Surrogate-model predictions

I4/mcm Mo5Ge3(101) on Pm-3m TiIr3(111)
functional: ML-estimated r²SCAN+rVV10
work of separation: 4.6 J/m²

tetragonal TaP(101) on top of cubic CdTe(110)
functional: ML-estimated r²SCAN+rVV10
remark: this method failed a lab check: work of separation
work of separation: 1.3 J/m²

Im-3m Cr(110) on F-43m ZnTe(110)
functional: ML-estimated r²SCAN+rVV10
remark: this method failed a lab check: work of separation
work of separation: 1.8 J/m²

B2 TiRe(100) on top of cubic SrPd2(100)
functional: ML-estimated r²SCAN+rVV10
work of separation: 3.2 J/m²

Li(110) on top of B-terminated aluminium diboride-type HfB2(0001)
functional: ML-estimated r²SCAN+rVV10
remark: this method has passed no lab check, and failed one on pairs that react
work of separation: 4.3 J/m²

fluorite-type PtIn2(111) on top of cubic AgCl(100)
functional: ML-estimated r²SCAN+rVV10
remark: this method failed a lab check: work of separation
work of separation: 0.9 J/m²

Pm-3m FeCo(110) on Pbcn W2C(010)
functional: ML-estimated r²SCAN+rVV10
work of separation: 4.6 J/m²

tetragonal Fe2B(101) on top of hexagonal MoC(10-10)
functional: ML-estimated r²SCAN+rVV10
work of separation: 4.6 J/m²

cubic NiAl(110) on top of cubic AuZn(111)
functional: ML-estimated r²SCAN+rVV10
work of separation: 2.6 J/m²

bcc Mo(110) on top of monoclinic YTaO4(010)
functional: ML-estimated r²SCAN+rVV10
remark: this method failed a lab check: work of separation
work of separation: 1.5 J/m²

CsCl-type SmRh(110) on top of tetragonal Mo5Si3(110)
functional: ML-estimated r²SCAN+rVV10
work of separation: 3.5 J/m²

I41/amd YSi2(103) on Fm-3m TiN(100)
functional: ML-estimated r²SCAN+rVV10
work of separation: 1.1 J/m²

cubic Ti2C(100) on top of hexagonal PtSb(10-11)
functional: ML-estimated r²SCAN+rVV10
work of separation: 3.1 J/m²

orthorhombic CaTiO3(100) on top of rhombohedral BiAlO3(11-20)
functional: ML-estimated r²SCAN+rVV10
work of separation: 2.8 J/m²

cubic AcH2(111) on top of monoclinic Pt3Si(110)
functional: ML-estimated r²SCAN+rVV10
work of separation: 2.9 J/m²

P63/mmc Os(0001) on R-3m PtTe(0001)
functional: ML-estimated r²SCAN+rVV10
work of separation: 1.9 J/m²